Surrogate-model predictions

According to estimated r2SCAN+rVV10, trigonal IrGe4(0001) with a cubic Sc3InN(110) overlayer has a separation work of 2.68 J/m².

At the estimated r2SCAN+rVV10 level, Co(0001) on top of WSi-terminated W5Si3(110) (remark: this method has passed no lab check, and failed one on pairs that react) shows an ideal work of separation (W_sep) of 4.64 J/m².

According to estimated r2SCAN+rVV10, cubic Ir(100) with an orthorhombic PtGe(001) overlayer has a separation work of 3.73 J/m².

According to estimated r2SCAN+rVV10, cubic CoCr2O4(110) with a cubic Ir(100) overlayer (remark: this method failed a lab check: work of separation) has a separation work of 2.1 J/m².

According to estimated r2SCAN+rVV10, hexagonal MoTe2(0001) with a C15 LuIr2(111) overlayer (remark: this method failed a lab check: work of separation) has a separation work of 1.43 J/m².

According to estimated r2SCAN+rVV10, tetragonal Cu2HgGeS4(103) with a L12 HfIr3(111) overlayer (remark: this method failed a lab check: work of separation) has a separation work of 2.4 J/m².

At the estimated r2SCAN+rVV10 level, trigonal HfSe2(0001) with a rhombohedral NaInS2(10-11) overlayer shows a separation work of 0.24 J/m².

According to estimated r2SCAN+rVV10, I4/mmm Ba3In2O6(001) on P-6m2 InSe(0001) has a separation work of 0.3 J/m².

According to estimated r2SCAN+rVV10, Cr(110) on top of CoSi(001) (remark: this method has passed no lab check, and failed one on pairs that react) has an ideal work of separation (W_sep) of 4.09 J/m².

At the estimated r2SCAN+rVV10 level, hexagonal K3Sb(0001) with a rhombohedral CrBr3(0001) overlayer shows a separation work of 0.38 J/m².

According to estimated r2SCAN+rVV10, cubic FeRh(111) with a trigonal SiTe2(0001) overlayer has a separation work of 2.33 J/m².

According to estimated r2SCAN+rVV10, cubic V3Si(100) with a fcc Cu(110) overlayer has a separation work of 3.77 J/m².